Approximate values from a learned model for real and hypothetical materials (not first-principles results):

With ML-r2SCAN+rVV10, we obtain for Pm-3m ZrRu(110) deposited on Pmmm KAuO2(010) (remark: this method failed a lab check) a work of separation of 0.5 J/m^2.
With ML-r2SCAN+rVV10, we obtain for Im-3m Na(100) on Cmcm TaB(111) (remark: this method failed a lab check) a work of separation of 1.3 J/m^2.